Predictions of a model fitted to DFT for materials that may not exist (not simulated directly)

ML-r2SCAN+rVV10 run on Ga35Se39S26 glass (at.%) (remark: a learned potential made the glass) finished: mean coordination = 3.1
ML-r²SCAN run on IrAs3 [Im-3], neutral As vacancy, As-rich finished: change of net moment = 0.94 μB
ML-r2SCAN+rVV10 run on Zr7Sn3S9 [Pm-3m] finished: sunlight absorbed by an opaque piece = 51.7 %
ML-r2SCAN+rVV10 run on BiBr3 [P-31m], at 300 K finished: median speed (heat carriers) = 1.058 km/s
ML-r²SCAN run on Zr9Mo4B [P63/mmc] finished: resistivity times mean free path = 29.5 ×10⁻¹⁶ Ω m²
ML-r2SCAN+U run on SrCuInO6 [P1], at 300 K finished: lattice thermal conductivity (c) = 2.21 W/(m K)
ML-r2SCAN+rVV10 run on YPO4(100) (zircon type)/Pd(001) interface finished: spacing = 1.94 Å
ML-r²SCAN run on BaIrCuGa [R3m] finished: elastic constant (C13) = 33 GPa